{"compound": "P4/mmm CoPt(100) on R-3c TeO3(11-20), lattice match 2", "method": "ML-r²SCAN+rVV10 with HSE06 band edges", "remark": "this method failed a lab check", "n-type Schottky barrier [eV]": -0.12}
{"compound": "Pm-3m LaPd3(110) on P42/mnm GeO2(110), fit 2", "method": "ML-r²SCAN+rVV10 with HSE06 band edges", "remark": "this method failed a lab check", "n-type Schottky barrier [eV]": 0.37}
{"compound": "Fm-3m Pt(110) on Fd-3m C(100), lattice match 3", "method": "ML-r²SCAN+rVV10 with HSE06 band edges", "remark": "this method failed a lab check", "n-type Schottky barrier [eV]": 4.38}
{"compound": "Pnma NiSi(001) on I4mm BaSrTi2O6(110) [perovskite (100)]", "method": "ML-r²SCAN+rVV10 with HSE06 band edges", "remark": "this method failed a lab check", "n-type Schottky barrier [eV]": 0.17}
{"compound": "Fm-3m TiC(100) on P42/nmc ZrO2(100)", "method": "ML-r²SCAN+rVV10 with HSE06 band edges", "remark": "this method failed a lab check", "n-type Schottky barrier [eV]": 2.34}
{"compound": "Fm-3m Cu(111) on P-3m1 Ba5Nb4O15(0001)", "method": "ML-r²SCAN+rVV10 with HSE06 band edges", "remark": "this method failed a lab check", "n-type Schottky barrier [eV]": 0.69}
{"compound": "R32 Ni3Se2(10-11) on Fm-3m K2O(111)", "method": "ML-r²SCAN+rVV10 with HSE06 band edges", "remark": "this method failed a lab check", "n-type Schottky barrier [eV]": 2.57}
{"compound": "P213 RhSi(111) on P63mc GaN(11-20)", "method": "ML-r²SCAN+rVV10 with HSE06 band edges", "remark": "this method failed a lab check", "n-type Schottky barrier [eV]": 1.07}
{"compound": "P4/mmm NbRu(101) on R-3m Sb2Te3(0001)", "method": "ML-r²SCAN+rVV10 with HSE06 band edges", "remark": "this method failed a lab check", "n-type Schottky barrier [eV]": -0.16}
{"compound": "Pm-3m ScAl3(100) on P63/mmc AgAlO2(10-10)", "method": "ML-r²SCAN+rVV10 with HSE06 band edges", "remark": "this method failed a lab check", "n-type Schottky barrier [eV]": 0.73}
{"compound": "P213 CoSi(111) on Fd-3m La2Hf2O7(110)", "method": "ML-r²SCAN+rVV10 with HSE06 band edges", "remark": "this method failed a lab check", "n-type Schottky barrier [eV]": 2.22}
{"compound": "P-6m2 WC(10-10) on P2/c ScNbO4(010)", "method": "ML-r²SCAN+rVV10 with HSE06 band edges", "remark": "this method failed a lab check", "n-type Schottky barrier [eV]": 1.69}